Formula, Method, Remark, Young's modulus E [GPa]
melt-quenched amorphous Te92S8 (at.%), ML-r2SCAN+rVV10, a learned potential made the glass, 18.9
amorphous Zn58Si27Ta15 oxide, ML-r2SCAN+rVV10, a learned potential made the glass, 85
melt-quenched amorphous B55N28Si17 (ρ = 2.027 g/cm³), ML-r2SCAN+rVV10, a learned potential made the glass, 146
"melt-quenched amorphous SiO2–B2O3–Ga2O3 (80.2 mol% SiO2, 12.6 mol% B2O3, 7.2 mol% Ga2O3)", ML-r2SCAN+rVV10, a learned potential made the glass, 54
melt-quenched amorphous Si0.74Al0.14B0.12O0.66N0.81, ML-r2SCAN+rVV10, a learned potential made the glass, 166
"melt-quenched amorphous Al2O3–HfO2–SrO–Y2O3 (34.5 mol% Al2O3, 30.2 mol% HfO2, 25.9 mol% SrO, 9.4 mol% Y2O3)", ML-r2SCAN+rVV10, a learned potential made the glass, 109
melt-quenched amorphous Si63B37, ML-r2SCAN, a learned potential made the glass; the modulus is about 15% above a fully relaxed glass's, 113
melt-quenched amorphous Bi10Si59Se31 (at.%), ML-r2SCAN+rVV10, a learned potential made the glass, 48.2
amorphous Al81Y19 oxide, ML-r2SCAN+rVV10, a learned potential made the glass, 140
amorphous Ta78P16La6, ML-r2SCAN, a learned potential made the glass; the modulus is about 15% above a fully relaxed glass's, 145
amorphous P86Co14 oxynitride with 76% N, ML-r2SCAN+rVV10, a learned potential made the glass, 152
amorphous Ti78Ni22 oxide, ML-r2SCAN+rVV10, a learned potential made the glass, 123
"melt-quenched amorphous SnO2–In2O3–SiO2–B2O3 (76.1 mol% SnO2, 9.1 mol% In2O3, 10.2 mol% SiO2, 4.5 mol% B2O3)", ML-r2SCAN+rVV10, a learned potential made the glass, 114
melt-quenched amorphous Si0.7La0.3ON0.56, ML-r2SCAN+rVV10, a learned potential made the glass, 104
melt-quenched amorphous Si0.77Zr0.23O0.36N1.09, ML-r2SCAN+rVV10, a learned potential made the glass, 183
"melt-quenched amorphous ZrO2–BaO–GeO2 (60 mol% ZrO2, 31 mol% BaO, 9 mol% GeO2)", ML-r2SCAN+rVV10, a learned potential made the glass, 82